Estimated by a model fitted to DFT

| formula | space group | case | method | result |
|---|---|---|---|---|
| wurtzite AlN | - | $\mathrm{Fe_{Al}}$–$\mathrm{P_{N}}$ complex | ML-predicted HSE | pair binding energy (($\mathrm{Fe_{Al}}$-$\mathrm{P_{N}}$)[2+] formed from $\mathrm{Fe_{Al}}$[0] + $\mathrm{P_{N}}$[2+], positive means attraction) 1.12 eV |
| bixbyite In$_2$O$_3$ | - | $\mathrm{Hf_{In}}$–$\mathrm{S_{O}}$ complex | surrogate HSE | pair binding energy (($\mathrm{Hf_{In}}$-$\mathrm{S_{O}}$)[5+] formed from $\mathrm{Hf_{In}}$[+] + $\mathrm{S_{O}}$[4+], positive means attraction) -1.37 eV |
| diamond cubic Si | Fd-3m | vacancy of Si next to interstitial Fe | estimated HSE | pair binding energy (($\mathrm{V_{Si}}$-$\mathrm{Fe_{i}}$)[+] formed from $\mathrm{V_{Si}}$[0] + $\mathrm{Fe_{i}}$[+], positive means attraction) 1.51 eV |
| rock-salt MgO | - | $\mathrm{As_{Mg}}$–$\mathrm{Re_{Mg}}$ complex | ML-predicted HSE | pair binding energy (($\mathrm{As_{Mg}}$-$\mathrm{Re_{Mg}}$)[4+] formed from $\mathrm{As_{Mg}}$[2+] + $\mathrm{Re_{Mg}}$[2+], positive means attraction) -1.04 eV |
| β-CSi | - | $\mathrm{Se_{Si}}$–$\mathrm{F_{i}}$ complex | ML-predicted HSE | pair binding energy (($\mathrm{Se_{Si}}$-$\mathrm{F_{i}}$)[+] formed from $\mathrm{Se_{Si}}$[2+] + $\mathrm{F_{i}}$[-], positive means attraction) 1.22 eV |
| wurtzite GaN | - | $\mathrm{Cu_{i}}$–$\mathrm{Ga_{i}}$ complex | ML-HSE | pair binding energy (($\mathrm{Cu_{i}}$-$\mathrm{Ga_{i}}$)[0] formed from $\mathrm{Cu_{i}}$[-] + $\mathrm{Ga_{i}}$[+], positive means attraction) 1.66 eV |
| zinc-blende InP | F$\bar{4}$3m, cubic | $\mathrm{As_{In}}$–$\mathrm{Hf_{In}}$ complex | ML-HSE | pair binding energy (($\mathrm{As_{In}}$-$\mathrm{Hf_{In}}$)[+] formed from $\mathrm{As_{In}}$[0] + $\mathrm{Hf_{In}}$[+], positive means attraction) 0.23 eV |
| monoclinic HfO2 | P21/c | Se on O's site next to interstitial Cr | ML-predicted HSE | pair binding energy (($\mathrm{Se_{O}}$-$\mathrm{Cr_{i}}$)[8+] formed from $\mathrm{Se_{O}}$[4+] + $\mathrm{Cr_{i}}$[4+], positive means attraction) -2.53 eV |
| alpha-Al2O3 | R-3c | B on Al's site next to C on Al's site | ML-predicted HSE | pair binding energy (($\mathrm{B_{Al}}$-$\mathrm{C_{Al}}$)[3-] formed from $\mathrm{B_{Al}}$[0] + $\mathrm{C_{Al}}$[3-], positive means attraction) 1.27 eV |
| sphalerite-type CdTe | - | $\mathrm{Br_{Te}}$–$\mathrm{P_{Te}}$ complex | surrogate HSE | pair binding energy (($\mathrm{Br_{Te}}$-$\mathrm{P_{Te}}$)[0] formed from $\mathrm{Br_{Te}}$[+] + $\mathrm{P_{Te}}$[-], positive means attraction) 0.38 eV |
| bixbyite O$_3$Y$_2$ | - | $\mathrm{V_{O}}$–$\mathrm{Co_{i}}$ complex | ML-estimated HSE | pair binding energy (($\mathrm{V_{O}}$-$\mathrm{Co_{i}}$)[-] formed from $\mathrm{V_{O}}$[0] + $\mathrm{Co_{i}}$[-], positive means attraction) 0.86 eV |
| h-BN | - | $\mathrm{H_{i}}$–$\mathrm{Na_{i}}$ complex | ML-estimated HSE | pair binding energy (neutral pair from neutral constituents, positive means attraction) 4.55 eV |
| baddeleyite (O$_2$Zr) | - | $\mathrm{Ti_{Zr}}$–$\mathrm{Ti_{Zr}}$ complex | estimated HSE | pair binding energy (($\mathrm{Ti_{Zr}}$-$\mathrm{Ti_{Zr}}$)[0] formed from $\mathrm{Ti_{Zr}}$[0] + $\mathrm{Ti_{Zr}}$[0], positive means attraction) 0.11 eV |
| monoclinic Ga$_2$O$_3$ | - | $\mathrm{Ag_{Ga}}$–$\mathrm{V_{O}}$ complex | ML-estimated HSE | pair binding energy (E$_F$ at the CBM, positive means attraction) 1.08 eV |
| HfSiO4 | I41/amd | F on O's site next to interstitial Fe | estimated HSE | pair binding energy (($\mathrm{F_{O}}$-$\mathrm{Fe_{i}}$)[2+] formed from $\mathrm{F_{O}}$[+] + $\mathrm{Fe_{i}}$[+], positive means attraction) -0.25 eV |
| HfO$_4$Zr | Pc, monoclinic | $\mathrm{Cu_{Hf}}$–$\mathrm{Sr_{Zr}}$ complex, ordered alloy structure | surrogate HSE | pair binding energy (neutral pair from neutral constituents, positive means attraction) 1.48 eV |
| cassiterite (O$_2$Sn) | - | $\mathrm{Cd_{Sn}}$–$\mathrm{Cu_{i}}$ complex | ML-HSE | pair binding energy (E$_F$ at the VBM, positive means attraction) 0.87 eV |
| C | Fd$\bar{3}$m, cubic | $\mathrm{As_{C}}$–$\mathrm{Cu_{i}}$ complex | ML-HSE | pair binding energy (($\mathrm{As_{C}}$-$\mathrm{Cu_{i}}$)[+] formed from $\mathrm{As_{C}}$[+] + $\mathrm{Cu_{i}}$[0], positive means attraction) 0.18 eV |
| GaInO$_4$Zn | P2/m, monoclinic | $\mathrm{W_{In}}$–$\mathrm{Li_{i}}$ complex, ordered alloy structure | ML-estimated HSE | pair binding energy (($\mathrm{W_{In}}$-$\mathrm{Li_{i}}$)[2+] formed from $\mathrm{W_{In}}$[+] + $\mathrm{Li_{i}}$[+], positive means attraction) -0.28 eV |
| zinc-blende AsGa | F$\bar{4}$3m, cubic | $\mathrm{K_{i}}$–$\mathrm{N_{i}}$ complex | estimated HSE | pair binding energy (($\mathrm{K_{i}}$-$\mathrm{N_{i}}$)[0] formed from $\mathrm{K_{i}}$[+] + $\mathrm{N_{i}}$[-], positive means attraction) 0.79 eV |
| wurtzite OZn | - | $\mathrm{Ba_{Zn}}$–$\mathrm{Ga_{Zn}}$ complex | surrogate HSE | pair binding energy (neutral pair from neutral constituents, positive means attraction) 0.09 eV |
| Si2N2O | Cmc21 | F on N's site next to interstitial K | estimated HSE | pair binding energy (E$_F$ at midgap, positive means attraction) 0.62 eV |
| α-quartz O$_2$Si | - | Sn on the Si site paired with an interstitial vanadium atom | ML-predicted HSE | pair binding energy (($\mathrm{Sn_{Si}}$-$\mathrm{vanadium_{i}}$)[-] formed from $\mathrm{Sn_{Si}}$[-] + $\mathrm{vanadium_{i}}$[0], positive means attraction) 1.72 eV |
| 2H-Se$_2$W | P6$_3$/mmc, hexagonal | $\mathrm{N_{i}}$–$\mathrm{Ni_{i}}$ complex | ML-estimated HSE | pair binding energy (($\mathrm{N_{i}}$-$\mathrm{Ni_{i}}$)[0] formed from $\mathrm{N_{i}}$[0] + $\mathrm{Ni_{i}}$[0], positive means attraction) 0.77 eV |
| cubic GaP | - | $\mathrm{In_{Ga}}$–$\mathrm{V_{P}}$ complex | ML-predicted HSE | pair binding energy (neutral pair from neutral constituents, positive means attraction) 0.77 eV |
| 2H-MoS$_2$ | - | $\mathrm{In_{Mo}}$–$\mathrm{La_{Mo}}$ complex | ML-predicted HSE | pair binding energy (neutral pair from neutral constituents, positive means attraction) 0.97 eV |
| zinc-blende SZn | F$\bar{4}$3m, cubic | $\mathrm{P_{Zn}}$–$\mathrm{V_{Zn}}$ complex | surrogate HSE | pair binding energy (E$_F$ at midgap, positive means attraction) 1.11 eV |
| 2H-S$_2$W | - | $\mathrm{Ti_{W}}$–$\mathrm{Li_{i}}$ complex | ML-estimated HSE | pair binding energy (($\mathrm{Ti_{W}}$-$\mathrm{Li_{i}}$)[0] formed from $\mathrm{Ti_{W}}$[-] + $\mathrm{Li_{i}}$[+], positive means attraction) 0.58 eV |